Properties predicted by machine learning for materials that may not exist

Ca2Ti7S16 (R-3), neutral calcium vacancy defect, under calcium-rich conditions | ML-DFT (r2SCAN) | energy of formation 5.82 eV
BaTe(100)/Ru(0001) interface | ML-r²SCAN+rVV10 (remark: this method failed a lab check) | work of separation W_sep 1.56 J/m²